Estimated by a model fitted to DFT

When the Ti-on-Hf substitution immediately neighbouring an interstitial Cr atom in monoclinic HfO2 is calculated with ML-estimated HSE06 (remark: shallow levels aren't counted), the +2/+1 charge-state transition energy above the VBM is 2.84 eV.